Machine-learning estimates (not simulated directly).

We ran ML-r2SCAN meta-GGA on AgZn on Ga2AsP(001) and found that its interfacial energy γ is 0.8 J/m2.

When an YRh5/ZnTe(110) stack is calculated with ML-r2SCAN meta-GGA, the interfacial energy γ is -0.3 J/m2.

When ZrOs2 on Ge(111) is calculated with ML-r2SCAN meta-GGA, the interfacial energy γ is 0.5 J/m2.

We ran ML-r2SCAN meta-GGA on a CoSi/Ga2AsSb(110) stack and found that its interfacial energy γ is 1.6 J/m2.

We ran ML-r2SCAN meta-GGA on a Ti2AlN/ZnO(0001) stack and found that its interfacial energy γ is -4.7 J/m2.

We ran ML-r2SCAN meta-GGA on Ti2Cu3 on AlGaN2(000-1) and found that its interfacial energy γ is -0.4 J/m2.

We ran ML-r2SCAN meta-GGA on a V3Ge/Si(001) stack, with interfacial Ga and found that its interfacial energy γ is 0.9 J/m2.

We ran ML-r2SCAN meta-GGA on a Zr2Ga/α-Ga2O3(0001) stack and found that its interfacial energy γ is -3.5 J/m2.

We ran ML-r2SCAN meta-GGA on RuB2 on H-terminated diamond(110) and found that its interfacial energy γ is 1.5 J/m2.

When ZrSi2 on AlGaN2(000-1) is calculated with ML-r2SCAN meta-GGA, the interfacial energy γ is 0.4 J/m2.

When PdSn3 on InGaP2(001) is calculated with ML-r2SCAN meta-GGA, the interfacial energy γ is 0.6 J/m2.

We ran ML-r2SCAN meta-GGA on a Nb3Se4/Si(110) stack and found that its interfacial energy γ is 1.0 J/m2.

When a Pd2Si/AlGaAs2(001) stack is calculated with ML-r2SCAN meta-GGA, the interfacial energy γ is 1.0 J/m2.

When a PtAl2/β-Ga2O3(100) stack is calculated with ML-r2SCAN meta-GGA, the interfacial energy γ is -2.4 J/m2.

We ran ML-r2SCAN meta-GGA on a NiZn/Ge(110) stack and found that its interfacial energy γ is 0.8 J/m2.

We ran ML-r2SCAN meta-GGA on a PtSn4/ZnS(110) stack and found that its interfacial energy γ is 0.8 J/m2.